Approximate values from a learned model for materials that may not exist:

Within ML-r2SCAN, In2Ga14Co3Rh9 (#146) is found to have a universal anisotropy of 0.195.
Y3Si4Ni4Ir2Rh4 (Pm) was studied in ML-r2SCAN, where its universal anisotropy equals 0.147.
Th8V9Sb3Se4 (P-43m) was studied in ML-r2SCAN+rVV10, where its universal anisotropy equals 0.147.
C4H8ClF2NO2 (#14) was studied in ML-r2SCAN+rVV10, where its universal anisotropy equals 1.73.